Estimated by a model fitted to DFT

| compound | symmetry | case | theory | migration barrier [eV] |
|---|---|---|---|---|
| InP | - | interstitial platinum (Ptᵢ) diffusion, q=+2 | ML-HSE06 hybrid DFT | 1.13 |
| zircon-type HfSiO₄ | - | interstitial gold (Auᵢ) diffusion, q=+3 | ML-r2SCAN meta-GGA | 0.94 |
| MgO | - | interstitial carbon (Cᵢ) diffusion, q=-2 | ML-predicted r2SCAN meta-GGA | 2.14 |
| TiO2 | P42/mnm | F migration by the interstitial mechanism, rutile, charge +1 | ML-predicted HSE06 hybrid DFT | 1.93 |
| rhombohedral LaAlO₃ | - | interstitial nickel (Niᵢ) diffusion, q=+3 | surrogate r2SCAN meta-GGA | 2.65 |
| AlAs | - | interstitial gallium (Gaᵢ) diffusion, q=+3 | ML-estimated r2SCAN meta-GGA | 1.16 |
| 4H-SiC | - | V_C-mediated O_C diffusion, q=+1 | ML-predicted r2SCAN meta-GGA | 3.68 |
| β-Si₃N₄ | - | interstitial beryllium (Beᵢ) diffusion, q=0 | ML-estimated HSE06 hybrid DFT | 0.68 |